These calculated values have been blurred a little, so none is exact

According to approximate r2SCAN, S migration by the interstitial mechanism in HfO2 (space group Pca21) (polar orthorhombic, charge -2) has a migration enthalpy (along [0 0 1]) of 1.06 eV.